Learned estimates of DFT results for materials that may not exist (not simulated directly).

Compound  Functional  Remark  φBn [eV]
AuSn4(010) deposited on Cu2CdGeS4(010)  ML-r²SCAN+rVV10 with HSE06 band edges  this method failed a lab check  0.49
HoRh(110) deposited on MgB7(010)  ML-r²SCAN+rVV10 with HSE06 band edges  this method failed a lab check; 4f levels left out  1.00
Cu3Au(100) deposited on ScN(100)  ML-r²SCAN+rVV10 with HSE06 band edges  this method failed a lab check  -0.03
Re(10-11) deposited on rhombohedral InSe(0001)  ML-r²SCAN+rVV10 with HSE06 band edges  this method failed a lab check  0.57
Al(111) deposited on KBr(100)  ML-r²SCAN+rVV10 with HSE06 band edges  this method failed a lab check  2.40
TiC(100) deposited on PbSe(100)  ML-r²SCAN+rVV10 with HSE06 band edges  this method failed a lab check  0.07
VRh3(110) deposited on AgLaOS(001)  ML-r²SCAN+rVV10 with HSE06 band edges  this method failed a lab check  0.81
Pm-3m ThTe(110) on Pnnm InS(100)  ML-r²SCAN+rVV10 with HSE06 band edges  this method failed a lab check  0.09
P6/mmm YbSi2(11-21) on Pca21 Bi2MoO6(110)  ML-r²SCAN+rVV10 with HSE06 band edges  this method failed a lab check  0.07
I4/mcm Mo5Si3(110) on Fm-3m CaSe(100)  ML-r²SCAN+rVV10 with HSE06 band edges  this method failed a lab check  0.70
P6/mmm LaCu2(10-10) on P-3m1 MgCl2(0001)  ML-r²SCAN+rVV10 with HSE06 band edges  this method failed a lab check  1.24
Cmcm ZrSi2(010) on Im-3 IrP3(100)  ML-r²SCAN+rVV10 with HSE06 band edges  this method failed a lab check  1.15